Estimates, from a fitted model

Columns: ML-estimated band gap [eV]; ML-estimated volume per atom [Å³]
monoclinic SnCsAsS5 (P21/c, monoclinic): 2.22 28.6
In0.53Ga0.47P: 1.91 22.8
K3AsSe4: 2.10 31.3
SnCdMgLiAs3: 0.89 23.6
KIn5S6: 2.22 24.9
In2Te2Se: 1.12 33.5
MgGe0.03Si0.97O3: 8.15 9.85
Tl0.01Li0.99GaGe2Se6: 2.49 25.1